{"compound": "In2SiBi", "space_group": "No. 187", "method": "ML-r2SCAN+rVV10", "ε2 at 1.5 eV excluding the intraband (Drude) term": 36}